Estimates for ideal, clean interfaces

- P4/mmm Sr2Nb5O9 (001)/Ccce AuSn4 (010) stack: ML-r2SCAN+rVV10 ideal work of separation 1 J/m^2
- Cc Cu2SiS3 (010)/Fm-3m Mg2Si (110) stack: ML-r2SCAN+rVV10 ideal work of separation 0.9 J/m^2